Surrogate-model predictions

formula & space group & system & method & result \\
\hline
AlN & - & Mn interstitial in charge state 0, wurtzite & ML-predicted r2SCAN & hopping barrier for long-range diffusion 1.18 eV \\
TiO2 & I41/amd & interstitial Mn atom in charge state +2, anatase & ML-estimated r2SCAN & migration barrier 0.84 eV \\